Fm-3m InTe(100) on R-3c GaF3(01-12), fit 2 was studied in ML-r²SCAN+rVV10 (remark: this method failed a lab check), where its W_sep equals 0.3 J m⁻². Within ML-r²SCAN+rVV10, SnSc2Lu3GeTe3 [R3m, #160] is found to have a bulk elastic modulus of 68 GPa. Within ML-r²SCAN+U, LuMnF7 [P21/m] is found to have a shear elastic modulus of 40 GPa. amorphous FeBP alloy (atomic ratio Fe:B:P = 73:4:23) was studied in ML-DFT-r2SCAN (remark: a learned potential made the glass), where its dens. equals 7.0 g/cm^3. Within ML-r²SCAN+rVV10 with HSE06 band edges, monolayer arsenene on Au(100) (remark: this method failed a lab check) is found to have a ΦBn of 0.7 eV. Within ML-HSE06 with spin–orbit coupling, GaAs0.5P0.5/Al0.75Ga0.25P on In0.75Ga0.25P(001) (remark: this method failed a lab check) is found to have a conduction-band edge of Al0.75Ga0.25P above that of GaAs0.5P0.5 of -0.3 eV. the interface between Sb3Ru and a-ZrO2, with 2 O/nm² at the interface was studied in ML-DFT-r2SCAN (remark: a learned potential made the glass; this method failed a lab check), where its effective workfunction Φ_eff equals 4.8 eV. Within ML-r²SCAN+rVV10, C2HN3ZnSe [Cc, #9] is found to have an electron effective mass of 4 m_0.